ML estimates for real and hypothetical materials (not first-principles results).

crystal, space group, theory, estimated bandgap energy [eV]
C2Ag6MnO6, P21/c, ML-r2SCAN+U+rVV10, 0.5
Ba3SnSi2O8, C2, ML-r²SCAN, 3.6